Surrogate-model predictions

Calculations on a vacancy on the O sublattice adjacent to the Na-on-Si substitution in hafnon, HfSiO4 with ML-estimated HSE06 yield a pair binding energy for a Fermi level at the conduction band's bottom of -1.46 eV.
Calculations on substitutional C on the N sublattice next to a F_i interstitial in h-BN [P63/mmc] with surrogate HSE06 yield an energy released by the reaction C_N(0) + F_i(+1) → C_N–F_i(+1) of 1.9 eV.
With ML-HSE06, we obtain for Sn substituting for In and F occupying one P site on neighbouring sites in zinc-blende InP [F-43m] a binding energy (positive if they attract) (F_P(0) + Sn_In(+1) → F_P–Sn_In(+1)) of 0.72 eV.
With estimated HSE06, we obtain for a single Y atom replacing Ge directly beside one Fe atom in place of a host Ge atom in quartz-type GeO2 an energy released by the reaction Fe_Ge(0) + Y_Ge(+1) → Fe_Ge–Y_Ge(+1) of 1.19 eV.
Calculations on lanthanum replacing an aluminum atom next to interstitial oxygen in wurtzite AlN with ML-estimated HSE06 yield a charge-conserving binding energy for La_Al(+1) + O_i(0) → La_Al–O_i(+1) of 0.84 eV.
Calculations on a nearest-neighbor pair of substitutional tin on the silicon sublattice and phosphorus in place of one silicon atom in 3C-SiC with estimated HSE06 yield a binding energy with the Fermi level at mid-gap of 0.02 eV.
Calculations on Sn in place of one Al atom paired with a W atom occupying an Al site in alpha-Al2O3 [R-3c] with estimated HSE06 yield a stabilization energy of the pair in Sn_Al(-1) + W_Al(-2) → Sn_Al–W_Al(-3) of 0.24 eV.
Calculations on a P atom occupying a La site beside a Cl atom occupying an O site in hexagonal La2O3 with ML-estimated HSE06 yield a defect-pair binding energy for Cl_O(0) + P_La(-3) → Cl_O–P_La(-3) of 1.64 eV.
Calculations on a complex of one Sn atom in place of a host In atom and Hf occupying one In site at nearest-neighbour separation in bixbyite In2O3 with ML-predicted HSE06 yield a complex binding energy with E_F at the conduction band's bottom of -0.34 eV.
With estimated HSE06, we obtain for the Re_Hf-Na_i complex in monoclinic HfO2 a pair binding energy at total charge 0 of 0.57 eV.
With estimated HSE06, we obtain for the complex formed by a Sb substitutional on Si and a vanadium substitutional on Si in zincblende SiGe [F-43m] (ordered alloy) an association energy for Sb(Si)⁺¹ + vanadium(Si)⁰ → (Sb(Si)–vanadium(Si))⁺¹ (> 0 is attractive) of 0.08 eV.
Calculations on Mg on Si's site next to Zn on Si's site in β-Si3N4 [P63/m] with surrogate HSE06 yield a binding energy for all-neutral constituents of 1.01 eV.
Calculations on an Al atom occupying a Zr site paired with a vacancy on the Zr site in monoclinic ZrO2 with ML-predicted HSE06 yield a binding energy (positive if they attract) (Fermi level at mid-gap) of 0.08 eV.
With ML-HSE06, we obtain for Fe on Mo's site next to Na on Mo's site in bulk 2H-MoS2 an energy gain upon Fe_Mo(0) + Na_Mo(-3) → Fe_Mo–Na_Mo(-3) of -0.06 eV.
With ML-HSE06, we obtain for the 1NN complex of one Sn atom in place of a host Zn atom with La on the Ga sublattice in crystalline InGaZnO4, with Ga and Zn ordered in rows an equilibrium binding energy at mid-gap of 0.1 eV.
With ML-predicted HSE06, we obtain for Zr on the Ga sublattice and a vacancy left by a missing Ga atom side by side in zinc-blende GaAs a reaction energy gain for Zr_Ga(+1) + v_Ga(-2) → Zr_Ga–v_Ga(-1) of 0.8 eV.
With ML-estimated HSE06, we obtain for the Nb_Si-Co_i complex in diamond cubic Si [Fd-3m] a charge-neutral pair binding energy of 0.59 eV.
Calculations on Cd on Zr's site next to Zn on Zr's site in Hf0.5Zr0.5O2 in hafnia's polar orthorhombic form, with Hf and Zr in alternate (001) planes with surrogate HSE06 yield a binding energy of the +3 complex of 0.43 eV.
Calculations on an iron atom occupying a gallium site next to scandium substituting for gallium in beta-Ga2O3 [C2/m] with surrogate HSE06 yield a pair binding energy for a Fermi level at mid-gap of 0.03 eV.
With ML-estimated HSE06, we obtain for an extra Cu atom between lattice sites and the As-on-Si substitution side by side in α-quartz SiO2 a binding energy (positive if they attract) (As_Si(0) + Cu_i(+1) → As_Si–Cu_i(+1)) of 0.97 eV.
With estimated HSE06, we obtain for an extra, interstitial Cu atom beside a Ta atom occupying a Ti site in rutile TiO2 [P42/mnm] a binding energy for all-neutral constituents of 0.17 eV.
With surrogate HSE06, we obtain for a complex of germanium on the gallium site and a Be_i interstitial in wurtzite GaN a binding energy in the neutral charge state of 0 eV.
Calculations on the Na_Ga-N_i complex in CuAu-I ordered InGaAs2 (an ordered alloy) with ML-predicted HSE06 yield a Fermi-level-dependent binding energy at the conduction band's bottom of 0.63 eV.
Calculations on a complex of the P-on-O substitution and an empty Zn lattice site at nearest-neighbour separation in wurtzite ZnO with ML-estimated HSE06 yield an equilibrium binding energy at the valence band's top of 6.65 eV.